crystal; symmetry; method; remark; result
a-Bi0.82Si0.18O1.34N0.17; -; ML-r2SCAN+rVV10; a learned potential made the glass; Young's modulus 50.1 GPa
Ni3Li2S2; R-3m; ML-r²SCAN; -; bulk modulus 83 GPa
Nd2Cu2Ag2O7; Pn-3m; ML-r2SCAN+U; 4f levels left out; predicted band gap 0.00 eV
orthorhombic ZrSi2(021) contact on hexagonal CdSe(10-10); -; ML-r2SCAN+rVV10 with HSE06 band edges; this method failed a lab check; electron barrier -0.03 eV
Y2RhSb(210) slab; Pnma, #62; ML-RPBE; -; adsorption energy of H by RPBE -0.71 eV
a-ZrO2-HfO2-SiO2-Sc2O3 (molar ratio 41.5:34:18.1:6.4); -; ML-r2SCAN with HSE06's shift; "a learned potential made the glass; this method failed a lab check"; predicted Tauc gap 5.37 eV
TaVNiTe2S2(100) slab; P21/c, #14; ML-r²SCAN; -; surface energy 0.09 J/m²
Ta2Se/single-layer h-BN contact; -; ML-r2SCAN+rVV10 with HSE06 band edges; this method failed a lab check; electron barrier 2.65 eV